ML estimates for materials that may not exist (not first-principles results):

Formula	Symmetry	Case	Functional	Remark	Result
orthorhombic La7Ga3N2	Cmmm, no. 65	-	ML-r²SCAN	-	bulk modulus 62 GPa
cubic YP(100) on tetragonal XeF2(101)	-	-	ML-r2SCAN+rVV10 with HSE06 band edges	this method failed a lab check	electron barrier 0.84 eV
Pnma PtSi(101) on Fm-3m BaS(100), fit 2	-	-	ML-r2SCAN+rVV10 with HSE06 band edges	this method failed a lab check	electron barrier 1.02 eV
orthorhombic technetium(IV) chloride	Cmmm, no. 65	-	ML-r2SCAN+rVV10 and HSE06	-	electronic permittivity 4.36
Pt(111)/NiSi2(110) interface	-	-	ML-r2SCAN+rVV10	this method failed a lab check	work of separation 4.20 J/m²
Al0.73La0.27O1.5 glass	-	-	ML-r2SCAN+rVV10	a learned potential made the glass	density 4.21 g/cm³
tetragonal K2MgSiS4	P4/nbm, no. 125	-	ML-r2SCAN and r2SCAN+rVV10	-	static dielectric constant 6.8
trigonal Mo3O5	P-3c1, no. 165	-	ML-r2SCAN+rVV10, without spin-orbit coupling, averaged at 300 K, over all directions	-	mean hole mass 3.8 mₑ
rhombohedral Ca2Mg2Ga15	R-3m, no. 166	-	ML-r²SCAN	-	plasma frequency 5.39 eV
trigonal TaCu3In2 (20-21) surface	P-3m1, no. 164	-	ML-r²SCAN	-	work function 4.48 eV
cubic RbCl(110) with a fluorite CaF2(111) overlayer	-	-	ML-r2SCAN+rVV10 with HSE06 band edges	-	valence offset (film less substrate) -2.12 eV
Mg2Al2Se5	P-3m1	Li on Mg's site	ML-r2SCAN+rVV10 with HSE06 band edges	further charges may be stable	transition level above valence band (0/-1) 0.58 eV